* Bi2GeO5(110)/BaCO3(100) heterostructure, fit 2: ML-r²SCAN+rVV10 with HSE06 band edges valence offset (film less substrate) 0.36 eV
* As1 Dy1 O4 (space group P21/c, no. 14): ML-r²SCAN+U (remark: without LO-TO splitting) highest zone-center phonon 914 cm-1